Machine-learning estimates for real and hypothetical materials

Within ML-r²SCAN, In$_3$Co$_3$P$_2$S$_8$ in P1, No. 1 is found to have a max. longitudinal piezo coefficient e of 0.44 C/m².
WMoN$_4$H$_4$ in P-6m2, No. 187 was studied in ML-r²SCAN, where its max. longitudinal piezo coefficient e equals 0.27 C/m².
Within ML-r²SCAN+rVV10 and r²SCAN, CaLu$_2$Se$_4$ in I-42d, No. 122 is found to have a max. longitudinal piezo coefficient e of 0.38 C/m².
Within ML-r²SCAN+rVV10 and r²SCAN, Mg$_2$In$_6$Se$_{10}$S in Cm, No. 8 is found to have a max. longitudinal piezo coefficient e of 0.25 C/m².
Ag$_2$HgGeTe$_2$S$_2$ in C2, No. 5 was studied in ML-r²SCAN+rVV10 and r²SCAN, where its max. longitudinal piezo coefficient e equals 0.61 C/m².
Within ML-r²SCAN, La$_2$Rb$_2$O$_2$SeS in P4mm, No. 99 is found to have a max. longitudinal piezo coefficient e of 0.25 C/m².
ZnIn$_2$TeSe$_3$ in P1, No. 1 was studied in ML-r²SCAN+rVV10 and r²SCAN, where its max. longitudinal piezo coefficient e equals 0.27 C/m².
magnesium germanium nitride (MgGeN$_2$) in I-42d, No. 122 was studied in ML-r²SCAN, where its max. longitudinal piezo coefficient e equals 0.73 C/m².
Mg6Be2P10O33 in P21 was studied in ML-r²SCAN, where its max. longitudinal piezo coefficient e equals 0.13 C/m².
Within ML-r²SCAN, AgNiSiO3(OH) in P212121 is found to have a max. longitudinal piezo coefficient e of 0.05 C/m².
Zn4BeSe5 in I-4m2 was studied in ML-r²SCAN, where its max. longitudinal piezo coefficient e equals 0.04 C/m².
Within ML-r²SCAN+rVV10 and r²SCAN, Mg$_2$OS in Cm, No. 8 is found to have a max. longitudinal piezo coefficient e of 0.88 C/m².
NaThV$_4$Bi$_3$O$_{17}$ in P-4m2, No. 115 was studied in ML-r²SCAN+U and HSE06, where its max. longitudinal piezo coefficient e equals 0.29 C/m².
Within ML-r²SCAN+rVV10 and r²SCAN, CaLaPS in R3m, No. 160 is found to have a max. longitudinal piezo coefficient e of 0.22 C/m².
Within ML-r²SCAN, NaZnGeO3(OH) in P212121 is found to have a max. longitudinal piezo coefficient e of 0.10 C/m².
AgGa$_5$S$_8$ in F-43m, No. 216 was studied in ML-r²SCAN, where its max. longitudinal piezo coefficient e equals 0.17 C/m².
YLuWO$_6$ in P2$_1$2$_1$2$_1$, No. 19 was studied in ML-r²SCAN, where its max. longitudinal piezo coefficient e equals 0.28 C/m².
Within ML-r²SCAN, Cd$_4$SiSnAs$_8$ in P6$_3$mc, No. 186 is found to have a max. longitudinal piezo coefficient e of 0.18 C/m².
KBeAsO$_4$ in Pna2$_1$, No. 33 was studied in ML-r²SCAN, where its max. longitudinal piezo coefficient e equals 0.39 C/m².
SrCoOF$_4$ in Fdd2, No. 43 was studied in ML-r²SCAN+U and HSE06, where its max. longitudinal piezo coefficient e equals 0.34 C/m².
Within ML-r²SCAN, Ca$_{11}$Al$_{14}$O$_{32}$ in C2, No. 5 is found to have a max. longitudinal piezo coefficient e of 0.25 C/m².
Within ML-r²SCAN, CaMg$_2$In$_2$P$_4$ in Cm, No. 8 is found to have a max. longitudinal piezo coefficient e of 0.82 C/m².
Within ML-r²SCAN+U and HSE06, Rb$_3$Cu$_7$O$_5$ in P-62c, No. 190 is found to have a max. longitudinal piezo coefficient e of 0.09 C/m².
MgPt$_3$O$_6$ in P6$_3$mc, No. 186 was studied in ML-r²SCAN+U and HSE06, where its max. longitudinal piezo coefficient e equals 0.32 C/m².
Within ML-r²SCAN+rVV10 and r²SCAN, SeBa in C2, No. 5 is found to have a max. longitudinal piezo coefficient e of 0.14 C/m².
TbNiSb in F-43m, No. 216 was studied in ML-r²SCAN, where its max. longitudinal piezo coefficient e equals 0.42 C/m².
YLiSeS in P3m1 was studied in ML-r²SCAN, where its max. longitudinal piezo coefficient e equals 0.29 C/m².
Within ML-r²SCAN and PBEsol+U, Li$_2$MnSiS$_4$ in Pmn2$_1$, No. 31 is found to have a max. longitudinal piezo coefficient e of 0.28 C/m².
Li$_9$Al$_2$Ag$_9$B$_2$P$_6$S$_{30}$ in P1, No. 1 was studied in ML-r²SCAN, where its max. longitudinal piezo coefficient e equals 0.22 C/m².
Within ML-r²SCAN and HSE06, Eu$_3$Lu$_{13}$O$_{24}$ in P1, No. 1 is found to have a max. longitudinal piezo coefficient e of 0.14 C/m².
Within ML-r²SCAN, CdInO(BO3) in P21 is found to have a max. longitudinal piezo coefficient e of 0.72 C/m².